Estimates from a network trained on simulations for materials that may not exist:

We ran ML-DFT-r2SCAN on La4Rh3 deposited on GaN (000-1) and found that its interfacial energy is 0.70 J m⁻².
We ran ML-r2SCAN with hybrid band edges on GaSb covered by amorphous Y0.7Hf0.3O1.41N0.16 (remark: a learned potential made the glass; this method failed a lab check) and found that its conduction band offset (Y0.7Hf0.3O1.41N0.16 minus GaSb) is 2.07 eV.
We ran ML-evGW0 on NaLa3Ag2Te4S2 (Cc) and found that its predicted band gap Eg is 2.16 eV.
When RbKGa3 (I4/mmm) is calculated with ML-DFT-HSE06, the predicted band gap Eg is 0.38 eV.
When P63/mmc NbSe2(0001) on I4/mmm BaO2(110), fit 3 is calculated with ML-r2SCAN+rVV10 with HSE06 band edges (remark: this method failed a lab check), the Schottky barrier height for electrons is 2.77 eV.
We ran ML-r2SCAN+U on Sr3WO6 (P43) and found that its mh* is 10.3 m₀.
When Li3Pu8Cu4AgS8O8 (P21/m) is calculated with ML-DFT-r2SCAN, the mh* is 8.3 m₀.
When HfNi4Cu (F-43m) is calculated with ML-DFT-r2SCAN, the K0 is 204 GPa.